Surrogate-model predictions

Compound & Method & Remark & Work per unit area to separate the interface into two free surfaces [J/m2] \\
\hline
TiAlN2(001) (P4/mmm) [rock salt (100)] on TiO2(100) (P4_2/mnm) & estimated r2SCAN+rVV10 & this method failed a lab check: work of separation & 2.38 \\
WC(10-10) (P-6m2) on Cs2HgO2(001) (I4/mmm) & estimated r2SCAN+rVV10 & this method failed a lab check: work of separation & 0.58 \\